{"formula": "amorphous Hf56Sr44 oxide", "xc": "ML-r²SCAN+rVV10", "remark": "a learned potential made the glass", "formation energy [eV/atom]": -3.56}
{"formula": "a-W-Te-O (cation ratio W:Te = 69:31)", "xc": "ML-r²SCAN+rVV10", "remark": "a learned potential made the glass", "formation energy [eV/atom]": -1.94}
{"formula": "a-Zr-La-Y-O (cation ratio Zr:La:Y = 63:31:6)", "xc": "ML-r²SCAN+rVV10", "remark": "a learned potential made the glass", "formation energy [eV/atom]": -3.73}
{"formula": "a-Te-Ge-Sn (38 at.% Ge and 18 at.% Sn, balance Te)", "xc": "ML-r²SCAN+rVV10", "remark": "a learned potential made the glass", "formation energy [eV/atom]": 0.01}
{"formula": "a-Si₃₂.₅Ca₁₁.₄O₁₅.₁N₄₀.₉", "xc": "ML-r²SCAN+rVV10", "remark": "a learned potential made the glass", "formation energy [eV/atom]": -1.70}
{"formula": "a-Sb-S-Se-Te (30 at.% S, 19 at.% Se and 18 at.% Te, balance Sb)", "xc": "ML-r²SCAN+rVV10", "remark": "a learned potential made the glass", "formation energy [eV/atom]": -0.12}
{"formula": "a-Hf₂₉.₄La₁₀.₃O₃₁.₉N₂₈.₃", "xc": "ML-r²SCAN+rVV10", "remark": "a learned potential made the glass", "formation energy [eV/atom]": -2.76}
{"formula": "a-Hf-Sc-O (cation ratio Hf:Sc = 72:28)", "xc": "ML-r²SCAN+rVV10", "remark": "a learned potential made the glass", "formation energy [eV/atom]": -3.76}
{"formula": "amorphous Al45La38Hf17 oxide", "xc": "ML-r²SCAN+rVV10", "remark": "a learned potential made the glass", "formation energy [eV/atom]": -3.55}
{"formula": "amorphous Ge7Se84Te9", "xc": "ML-r²SCAN+rVV10", "remark": "a learned potential made the glass", "formation energy [eV/atom]": 0.04}
{"formula": "amorphous Ti47P20Co15B18", "xc": "ML-r2SCAN", "remark": "a learned potential made the glass", "formation energy [eV/atom]": -0.63}
{"formula": "a-Y-Hf-Al-O (cation ratio Y:Hf:Al = 84:10:6)", "xc": "ML-r²SCAN+rVV10", "remark": "a learned potential made the glass", "formation energy [eV/atom]": -3.77}
{"formula": "a-Zr-Si-Hf-Ba-O (cation ratio Zr:Si:Hf:Ba = 37:31:16:16)", "xc": "ML-r²SCAN+rVV10", "remark": "a learned potential made the glass", "formation energy [eV/atom]": -3.42}
{"formula": "amorphous B59Al35Y6 oxynitride with 40% N", "xc": "ML-r²SCAN+rVV10", "remark": "a learned potential made the glass", "formation energy [eV/atom]": -2.11}
{"formula": "a-P₂₄.₃Zr₆.₁O₆₂.₆N₇", "xc": "ML-r²SCAN+rVV10", "remark": "a learned potential made the glass", "formation energy [eV/atom]": -2.48}
{"formula": "amorphous B46Si35Ba19 oxide", "xc": "ML-r²SCAN+rVV10", "remark": "a learned potential made the glass", "formation energy [eV/atom]": -2.87}
{"formula": "a-Fe-B-Ta (43 at.% B and 7 at.% Ta, balance Fe)", "xc": "ML-r2SCAN", "remark": "a learned potential made the glass", "formation energy [eV/atom]": -0.07}
{"formula": "a-S-Te-Sb-Ge (23 at.% Te, 18 at.% Sb and 7 at.% Ge, balance S)", "xc": "ML-r²SCAN+rVV10", "remark": "a learned potential made the glass", "formation energy [eV/atom]": -0.09}
{"formula": "amorphous Al76Ge9Si7Y8 oxide", "xc": "ML-r²SCAN+rVV10", "remark": "a learned potential made the glass", "formation energy [eV/atom]": -3.10}
{"formula": "amorphous Zr57Si43", "xc": "ML-r2SCAN", "remark": "a learned potential made the glass", "formation energy [eV/atom]": -0.65}
{"formula": "amorphous Ta43Al31Hf26 oxide", "xc": "ML-r²SCAN+rVV10", "remark": "a learned potential made the glass", "formation energy [eV/atom]": -3.25}
{"formula": "amorphous Sn62Si23Zn15 oxide", "xc": "ML-r²SCAN+rVV10", "remark": "a learned potential made the glass", "formation energy [eV/atom]": -1.98}
{"formula": "Fe-B-W metallic glass (23 at.% B and 10 at.% W, balance Fe)", "xc": "ML-r2SCAN", "remark": "a learned potential made the glass", "formation energy [eV/atom]": 0.08}
{"formula": "a-Si₂₅.₅B₁₃.₂O₄₂.₃N₁₉", "xc": "ML-r²SCAN+rVV10", "remark": "a learned potential made the glass", "formation energy [eV/atom]": -2.17}
{"formula": "a-Hf-Lu-Nb-O (cation ratio Hf:Lu:Nb = 72:16:12)", "xc": "ML-r²SCAN+rVV10", "remark": "a learned potential made the glass", "formation energy [eV/atom]": -3.63}
{"formula": "amorphous Ge9Te66S25", "xc": "ML-r²SCAN+rVV10", "remark": "a learned potential made the glass", "formation energy [eV/atom]": 0.04}
{"formula": "amorphous Al60K19P12Zn9 oxide", "xc": "ML-r²SCAN+rVV10", "remark": "a learned potential made the glass", "formation energy [eV/atom]": -2.88}
{"formula": "a-(Hf₀.₈₈Si₀.₀₈Zr₀.₀₄)O₂", "xc": "ML-r²SCAN+rVV10", "remark": "a learned potential made the glass", "formation energy [eV/atom]": -3.67}
{"formula": "amorphous Pb70Sr30 oxide", "xc": "ML-r²SCAN+rVV10", "remark": "a learned potential made the glass", "formation energy [eV/atom]": -1.68}
{"formula": "a-Zn-Ga-Hf-O (cation ratio Zn:Ga:Hf = 82:11:7)", "xc": "ML-r²SCAN+rVV10", "remark": "a learned potential made the glass", "formation energy [eV/atom]": -1.82}
{"formula": "amorphous Al67Si25Hf8 oxynitride with 50% N", "xc": "ML-r²SCAN+rVV10", "remark": "a learned potential made the glass", "formation energy [eV/atom]": -2.20}
{"formula": "amorphous Zr86W10Mo4 oxide", "xc": "ML-r²SCAN+rVV10", "remark": "a learned potential made the glass", "formation energy [eV/atom]": -3.41}